LiSrIrF6 (space group P312), (11-20) surface plane, from the bulk band edges
functional: ML-HSE06
ionization potential: 6.82 eV

BaTl2Te2 (space group Pnma), (001) surface plane, from the bulk band edges
functional: ML-HSE06
ionization potential: 4.28 eV

Ba2LiTeF3 (space group C2/m), (111) surface plane, from the bulk band edges
functional: ML-HSE06
ionization potential: 4.22 eV

ZnPdF6 (space group R-3), (0001) surface plane, from the bulk band edges
functional: ML-r²SCAN+U
ionization potential: 10.66 eV

Ag5(AsO4)Se (space group P4/nmm), (100) surface plane, from the bulk band edges
functional: ML-HSE06
ionization potential: 5.75 eV

NaCaAlH6 (space group F-43m), (210) surface plane, from the bulk band edges
functional: ML-r²SCAN
ionization potential: 5.19 eV

Ca2PdF8 (space group Cmc21), (010) surface plane, from the bulk band edges
functional: ML-HSE06
ionization potential: 10.49 eV

Sr2VN3 (space group C2/c), (001) surface, from the bulk band edges
functional: ML-r²SCAN
ionization potential: 4.15 eV

Ge2Ta2O9 (space group R-3c), (10-10) surface, from the bulk band edges
functional: ML-r²SCAN
ionization potential: 8.46 eV

AuBTe2 (space group I-42d), (102) surface, from the bulk band edges
functional: ML-HSE06
ionization potential: 4.95 eV

MgCr3S4 (space group C2/c), (100) surface, from the bulk band edges
functional: ML-HSE06
ionization potential: 5.30 eV

HgWF6 (space group R-3), (01-12) surface plane, from the bulk band edges
functional: ML-HSE06
ionization potential: 7.55 eV